Machine-learning estimates for real and hypothetical materials (not calculations)

crystal & space group & theory & electronic dipole polarizability [Å³ per formula unit] \\
\hline
CdCs2O2 & Pbcn & ML-HSE06 & 12.7 \\
CsMoTcO7 & Pmn21 & ML-HSE06 & 17.4 \\